{"formula": "InP/MgSe heterojunction, strained to GaAs (001)", "xc": "ML-HSE06 + spin-orbit coupling", "remark": "this method failed a lab check", "hole barrier from the first layer into the second [eV]": 1.4}
{"formula": "Nb(110)–B-terminated ScB₂(0001) (aluminium diboride type) interface", "xc": "ML-r2SCAN+rVV10", "remark": "this method failed a lab check", "work of separation [J/m²]": 6.6}